{"formula": "tetragonal LaCrRuP2", "sg": "I-4m2", "xc": "ML-HSE06 hybrid DFT", "predicted bandgap energy [eV]": 0.00}
{"formula": "BaCoF5", "sg": "C2/m", "xc": "ML-HSE06 hybrid DFT", "predicted bandgap energy [eV]": 4.16}
{"formula": "Tb(SeO3)F", "sg": "P21/m", "xc": "ML-HSE06 hybrid DFT", "remark": "4f levels left out", "predicted bandgap energy [eV]": 5.64}
{"formula": "orthorhombic Ba3ScP3", "sg": "Pnma", "xc": "ML-HSE06 hybrid DFT", "predicted bandgap energy [eV]": 1.71}
{"formula": "monoclinic ordered Na0.125Li0.875Mg2CuO6", "sg": "P2_1/m", "xc": "ML-HSE06 hybrid DFT", "predicted bandgap energy [eV]": 1.73}
{"formula": "cubic ZrNi4Ge", "sg": "F-43m", "xc": "ML-HSE06 hybrid DFT", "predicted bandgap energy [eV]": 0.00}
{"formula": "MgGa2H8", "sg": "P1", "xc": "ML-HSE06 hybrid DFT", "predicted bandgap energy [eV]": 5.40}
{"formula": "BaSiH4", "sg": "Pnma", "xc": "ML-HSE06 hybrid DFT", "predicted bandgap energy [eV]": 2.37}
{"formula": "monoclinic ZrV2MoO10", "sg": "P2_1", "xc": "ML-HSE06 hybrid DFT", "predicted bandgap energy [eV]": 3.72}
{"formula": "EuZn(OH)4·H2O", "sg": "P-1", "xc": "ML-HSE06 hybrid DFT", "predicted bandgap energy [eV]": 1.24}
{"formula": "tetragonal SnHg2ZnSe4", "sg": "I-4", "xc": "ML-HSE06 hybrid DFT", "predicted bandgap energy [eV]": 0.26}
{"formula": "Ba2CuSbP", "sg": "Pmmn", "xc": "ML-HSE06 hybrid DFT", "predicted bandgap energy [eV]": 0.00}
{"formula": "tetragonal NiAl3SiN5", "sg": "P-42_1m", "xc": "ML-DD-RSH-CAM with spin-orbit coupling", "predicted bandgap energy [eV]": 3.19}
{"formula": "monoclinic KI4HC13O13", "sg": "Cc", "xc": "ML-HSE06 hybrid DFT", "predicted bandgap energy [eV]": 2.84}
{"formula": "orthorhombic distrontium silicate", "sg": "Pnma", "xc": "ML-GW (G₀W₀@r2SCAN)", "predicted bandgap energy [eV]": 6.92}
{"formula": "monoclinic Rb4BiGa(IO3)10", "sg": "C2/m", "xc": "ML-HSE06 hybrid DFT", "predicted bandgap energy [eV]": 4.48}
{"formula": "monoclinic AuIn18Y5S36", "sg": "Pm", "xc": "ML-HSEsol", "predicted bandgap energy [eV]": 1.00}
{"formula": "Mg2InSbO6", "sg": "R3", "xc": "ML-HSE06 hybrid DFT", "predicted bandgap energy [eV]": 4.16}
{"formula": "triclinic NaCaAl3Si5O16", "sg": "P-1", "xc": "ML-HSE06 hybrid DFT", "predicted bandgap energy [eV]": 6.72}
{"formula": "trigonal FrPbBiCl6", "sg": "P312", "xc": "ML-HSE06 hybrid DFT", "predicted bandgap energy [eV]": 4.47}
{"formula": "Ba4HoLuIr2O12", "sg": "R3m", "xc": "ML-HSE06 hybrid DFT", "remark": "4f levels left out", "predicted bandgap energy [eV]": 0.79}
{"formula": "Cs24Mg3ZnCl32", "sg": "Pm-3m", "xc": "ML-HSEsol", "predicted bandgap energy [eV]": 5.38}
{"formula": "RaNa2SiTe4", "sg": "I-42m", "xc": "ML-HSE06 hybrid DFT", "predicted bandgap energy [eV]": 1.66}
{"formula": "orthorhombic Sr2PbTe3", "sg": "Immm", "xc": "ML-HSE06 hybrid DFT", "predicted bandgap energy [eV]": 2.26}